Approximate values from a learned model for possibly hypothetical materials (not simulated directly):

Calculations on Ta₃Se₄ [C2/m] with ML-DFT-r2SCAN yield a plasma frequency ω_p of 2.11 eV. Calculations on YMo6Sb8 [R-3] with ML-r²SCAN+rVV10 yield a plasma frequency ω_p of 1.68 eV. With ML-DFT-r2SCAN, we obtain for TbRhSn [P-62m] a plasma frequency ω_p of 3.28 eV. With ML-r²SCAN+rVV10, we obtain for RaSc₆Ge₃Te₄S₂ [R-3m] a plasma frequency ω_p of 2.18 eV. With ML-DFT-r2SCAN, we obtain for Zr₃Co₂Cu₂Ni [Cmcm] a plasma frequency ω_p of 2.77 eV. With ML-DFT-r2SCAN, we obtain for NbNi3Sb3Pd18Rh2 [P1] a plasma frequency ω_p of 2.45 eV. Calculations on Al₃HfGa₂ [Cmmm] with ML-DFT-r2SCAN yield a plasma frequency ω_p of 5.50 eV. Calculations on La₂Au₅Sn₃ [C2/c] with ML-r²SCAN, from the Fermi surface yield a mean plasma energy ħω_p of 2.94 eV.